Approximate values from a learned model for real and hypothetical materials:

At the ML-DFT (r2SCAN) level, the ScPt3/InGaP2 (110) contact shows a γ_int of 0.30 J/m^2.

According to ML-PBEsol + spin-orbit coupling, Sc2TiN in No. 71 has a ρ(300 K) of 41.0 μΩ cm.